formula & space group & system & theory & formation energy [eV] \\
\hline
InLa₂S & Cmcm, #63 & neutral S vacancy defect, S-rich & ML-r²SCAN & 5.2 \\
Ti2InO & P63/mmc & neutral O vacancy, O-rich & ML-r²SCAN & 5.5 \\
Ti6O & P-31c & neutral O vacancy, O-rich & ML-r²SCAN & 6.2 \\
FeMn₂O₆ & P3̄1m, #162 & neutral Fe vacancy defect, Fe-rich & ML-r²SCAN+U & 8.3 \\
In₈SbN₇ & F4̄3m, #216 & neutral N vacancy defect, N-rich & ML-r²SCAN+rVV10 & 0.3 \\
ZrCr₆Te₁₄W₃ & P6₃/m, #176 & neutral Cr vacancy defect, Cr-rich & ML-r²SCAN+rVV10 & 1.1 \\
CdRb₆As₂Se & R3̄m, #166 & neutral Se vacancy defect, Se-rich & ML-r²SCAN+rVV10 & 4.1 \\
Bi₆SnIn₁₂Se₃₄ & R3̄c, #167 & neutral In vacancy defect, In-rich & ML-r²SCAN+rVV10 & 3.2 \\
Cs₂S₂O₃·H₂O & C2/m, #12 & neutral Cs vacancy defect, Cs-rich & ML-r²SCAN+U & 4.8 \\
Ba3Al9PIr8 & P-1 & neutral Ir vacancy, Ir-rich & ML-r²SCAN & 1.7 \\
Ca₇Ge₂TaN₉ & P2₁/m, #11 & neutral N vacancy defect, N-rich & ML-r²SCAN & 2.4 \\
CdPb₂SrO₆ & R3, #146 & neutral O vacancy defect, O-rich & ML-r²SCAN & 1.7 \\
Ga₄In₂MgSe₈ & P1, #1 & neutral Se vacancy defect, Se-rich & ML-r²SCAN+rVV10 & 2.3 \\
Pt₂RhNb & P4/mmm, #123 & neutral Rh vacancy defect, Rh-rich & ML-r²SCAN & 1.7 \\
Be₃MgSe₄ & P4̄m2, #115 & neutral Se vacancy defect, Se-rich & ML-r²SCAN+rVV10 & 4.5 \\
MnMgBaS₃ & Cmcm, #63 & neutral S vacancy defect, S-rich & ML-r²SCAN & 4.0 \\
Rh2Te5 & P63/mmc & neutral Te vacancy, Te-rich & ML-r²SCAN & 1.1 \\
Y₂PbS₄ & Cmcm, #63 & neutral S vacancy defect, S-rich & ML-r²SCAN+rVV10 & 3.7 \\
Ge2Mg(BO3)2 & C2/m & neutral O vacancy, O-rich & ML-r²SCAN & 5.5 \\
calcium iridate & C2/m, #12 & neutral Ir vacancy defect, Ir-rich & ML-r²SCAN & 1.5 \\
FeMgGe & P4/nmm, #129 & neutral Ge vacancy defect, Ge-rich & ML-r²SCAN & 2.3 \\
Ti₆ZrAs₄ & R3̄m, #166 & neutral Zr vacancy defect, Zr-rich & ML-r²SCAN & 2.0 \\
AlFeCe & C2/m, #12 & neutral Fe vacancy defect, Fe-rich & ML-r²SCAN & 0.9 \\
CsB₄CN₃ & Pccn, #56 & neutral N vacancy defect, N-rich & ML-r²SCAN & 7.1 \\